ML estimates (not first-principles results).

[ML-r²SCAN+D3] amorphous Si63Se37 (remark: a learned potential made the glass): formation energy per atom (ΔEf) = -0.3 eV/atom